Estimates for ideal, clean interfaces

formula & functional & ideal work of separation (W$_{sep}$) [J m-2] \\
\hline
NiMnSb(110) (F$\bar{4}$3m)/YP(100) (Fm$\bar{3}$m) stack & ML-predicted r²SCAN+rVV10 & 1.39 \\
Ac(111) (Fm$\bar{3}$m)/ZrNi$_{3}$(10$\bar{1}$0) (P6$_{3}$/mmc) stack & ML-predicted r²SCAN+rVV10 & 3.14 \\
TaGe$_{2}$(10$\bar{1}$0) (P6$_{2}$22)/ScPd$_{3}$(111) (Pm$\bar{3}$m) stack & ML-predicted r²SCAN+rVV10 & 3.11 \\
HgCdTe$_{2}$(100) (P$\bar{4}$m2) [zincblende (110)]/MgF$_{2}$(110) (P4$_{2}$/mnm) stack & ML-predicted r²SCAN+rVV10 & 0.52 \\